Neither calculated nor measured, every value below is a machine-learned model's estimate of what the named method would find. Some random noise has been added.

The short answer is that the ML-r2SCAN+rVV10 interfacial work of separation for Al (111)/rock salt-structured HfC (110) with sulfur impurities at 3.3e14 cm⁻² between film and substrate (remark: this method has passed no lab check, and failed one on pairs that react) is about 2.75 J/m^2.
Using ML-HSE06, we find that the attachment energy (one extra neutral interstitial joining a neutral cluster, positive if bound) for interstitial sulfur trapped by a vacant site bordered by three Bi in substitutional positions in diamond-cubic Ge (Fd-3m) is about 1.20 eV.
At the ML-HSE06 level, the E_b for neutral pair from neutral constituents (positive if bound) for a pair made of interstitial Ti and Si substituting for B (Ti_i–Si_B) in zinc-blende boron arsenide is 0.4 eV.
Property: interfacial segregation energy; system: substitutional tin on the Ge site at an interface site in the Zr5Ge3/Ge (111) stack (remark: an idealized interface); ML-r2SCAN value: -0.05 eV.
We report the ML-r2SCAN dopant segregation energy (best interface site relative to the semiconductor interior, negative if the interface is preferred) for the Be_Si substitutional defect where Pd (fcc) meets Si (111) (remark: an idealized interface) as -1.6 eV.
As for the Ru-Zn pair (Ru_i–Zn_Ge) in α-Ge, the binding energy (positive if they attract) (between neutral defects) with ML-HSE06 comes out at 1.2 eV.
Here the dopant segregation energy for zinc substituting for Ge at the plane of contact between CaSi (CrB type) and Ge (110) (remark: an idealized interface) is given by ML-r2SCAN as -0.5 eV.
At the ML-r2SCAN+rVV10 level, the relaxed separation energy per unit area for the La (111)/B-terminated CuAl2-structured Ta2B (001) junction incorporating 5.2e14 atoms/cm² of oxygen (remark: this method has passed no lab check, and failed one on pairs that react) is about 2.0 J/m^2.
Evaluating the work of adhesion (energy per area to part the interface into relaxed surfaces, leaving the impurity where the energy is lower) for the W (110)/Fe2P-structured Pd2Si (10-11) interface after the addition of carbon at 0.83 monolayer coverage (remark: not checked against measurements) with ML-r2SCAN gives 1.8 J/m^2.
In the case of FeSi-structured CoSi (001) coated with TiN (001), with 0.17 ML of chlorine at the boundary (remark: not checked against measurements), the interfacial work of separation from ML-r2SCAN is 0.37 J/m^2.
